Surrogate-model predictions

Compound & Space group & System & Method & Remark & Result \\
\hline
zinc-blende AlAs & - & Cl-on-As substitution immediately neighbouring a single F atom replacing As & ML-HSE06 & shallow levels aren't counted & energy of the 0/-1 transition below the conduction band bottom 0.06 eV \\
hexagonal La2O3 & - & C on O's site next to Mn on La's site & surrogate HSE06 & shallow levels aren't counted & ε(+6/+5) measured down from the conduction band edge 3.67 eV \\
cubic Y2O3 & - & Ca on Y's site next to interstitial C & surrogate HSE06 & shallow levels aren't counted & depth of the -2/-3 level below the CBM 1.39 eV \\
α-quartz SiO2 & - & Ga occupying one O site and one Li atom in an interstitial position side by side & ML-estimated HSE06 & shallow levels aren't counted & +2/+1 thermodynamic level below the CBM 5.31 eV \\
monoclinic HfO2 & - & lithium atom at an interstitial site beside an oxygen vacancy & ML-estimated HSE06 & shallow levels aren't counted & charge transition level (+1/0) below the conduction band minimum 0.93 eV \\
bixbyite In2O3 & - & Se on the O sublattice next to the W_In substitutional defect & estimated HSE06 & shallow levels aren't counted & charge transition level (+5/+3) below the conduction band minimum 2.1 eV \\
α-Al2O3 & - & Mn_Al-F_i pair & ML-predicted HSE06 & shallow levels aren't counted & E_C − ε(+1/0) 6.58 eV \\
diamond (C) & - & one Ge atom in place of a host C atom adjacent to an interstitial N atom & ML-estimated HSE06 & shallow levels aren't counted & E_C − ε(0/-1) 2.14 eV \\
monoclinic ZrO2 & P21/c & substitutional nickel on the zirconium sublattice paired with substitutional tungsten on the zirconium sublattice & ML-predicted HSE06 & shallow levels aren't counted & -3/-4 transition level relative to the CBM (downward) 0.09 eV \\
4H-SiC & P63mc & Al atom occupying a Si site next to F on the C site & ML-estimated HSE06 & shallow levels aren't counted & depth of the +2/0 level below the CBM 1.58 eV \\
InGaZnO4 & P2/m & Ca on In's site next to interstitial H, an ordered alloy & surrogate HSE06 & shallow levels aren't counted & +1/0 thermodynamic level below the CBM 2.86 eV \\
wurtzite AlN & P63mc & complex of Ca at an Al site and Ta at an Al site & ML-predicted HSE06 & shallow levels aren't counted & transition level below conduction band (+2/+1) 5.41 eV \\